Calculated results with some random noise added

c-Si, S_Si substitution beside substitutional platinum on the silicon sublattice; approximate HSE06; energy gain upon Pt_Si(0) + S_Si(+2) → Pt_Si–S_Si(+2): 0.73 eV
monoclinic HfO2, Sn substituting for Hf directly beside a single In atom replacing Hf; approximate HSE06; complex binding energy, In_Hf(-1) + Sn_Hf(-2) → In_Hf–Sn_Hf(-3): -0.27 eV
4H-SiC, first-neighbour pair formed by a single Ge atom replacing Si and the O_i defect; approximate HSE06; binding energy with the Fermi level at the conduction band's bottom: -0.07 eV